Surrogate-model predictions

## BaMgF4 (010) (Cmc21)/CsAu (100) (Pm-3m) interface
ML-predicted r2SCAN+rVV10 results
interfacial work of separation: 0.38 J/m2

## Tm (0001) (P63/mmc)/V2AlC (0001) (P63/mmc) interface
ML-predicted r2SCAN+rVV10 results
interfacial work of separation: 3.67 J/m2

## NbSe2 (0001) (P63/mmc)/SrY2O4 (100) (Pnma) interface
ML-predicted r2SCAN+rVV10 results
remark: this method failed a lab check: work of separation
interfacial work of separation: 0.58 J/m2

## LiH (100) (Fm-3m)/Cu2CdSiTe4 (001) (I-42m) interface
ML-predicted r2SCAN+rVV10 results
interfacial work of separation: 0.57 J/m2

## Re (0001)/Sn-terminated CaSnO3 (010) (orthorhombic perovskite type) stack
ML-predicted r2SCAN+rVV10 results
remark: this method failed a lab check: a work of adhesion's change between two substrates
interfacial work of separation: 2.59 J/m2

## Pd3Sn (100) (Pm-3m)/Zr3Al3C5 (0001) (P63/mmc) interface
ML-predicted r2SCAN+rVV10 results
interfacial work of separation: 4.01 J/m2

## Cu2S (101) (P43212)/AgI (110) (F-43m) interface
ML-predicted r2SCAN+rVV10 results
interfacial work of separation: 0.32 J/m2

## Nb3Te (110) (Pm-3n)/ScNbO4 (010) (P2/c) interface
ML-predicted r2SCAN+rVV10 results
remark: this method failed a lab check: work of separation
interfacial work of separation: 2 J/m2